Machine-learning estimates, not calculations

bixbyite Y2O3, Zn in place of one Y atom beside Ca substituting for Y | ML-HSE06 (remark: shallow levels aren't counted) | -2/-4 charge-state transition energy above the VBM: 5.61 eV
corundum (Al2O3), Re_Al substitutional defect and B occupying one Al site on neighbouring sites | ML-estimated HSE06 (remark: shallow levels aren't counted) | thermodynamic -2/-3 level above the valence band: 7.64 eV
InGaZnO4 (space group P2/m), complex of Cd occupying one Ga site and the Ca-on-Zn substitution at nearest-neighbour separation, an ordered alloy | ML-estimated HSE06 (remark: shallow levels aren't counted) | transition level above valence band (+1/0): 0.18 eV
hexagonal La2O3, Fe on the La sublattice directly beside substitutional Re on the La site | ML-HSE06 (remark: shallow levels aren't counted) | (-2/-3) level measured from the valence band maximum: 4.67 eV
h-BN (space group P63/mmc), first-neighbour pair formed by the O_N substitutional defect and the Hf-on-B substitution | estimated HSE06 (remark: shallow levels aren't counted) | +1/0 level relative to the VBM: 2.91 eV
cassiterite (SnO2), nearest-neighbor pair of interstitial Ni and a Fe_Sn substitution | ML-predicted HSE06 (remark: shallow levels aren't counted) | transition level above valence band (+3/+2): 0.19 eV
diamond cubic Si (space group Fd-3m), complex of palladium replacing a silicon atom and a Zn_Si substitution | surrogate HSE06 (remark: shallow levels aren't counted) | transition level above valence band (0/-1): 0.93 eV
hexagonal GaN, Ni-on-Ga substitution and La on the Ga sublattice on neighbouring sites | estimated HSE06 (remark: shallow levels aren't counted) | thermodynamic charge transition level (0/-1) from the valence band: 1.08 eV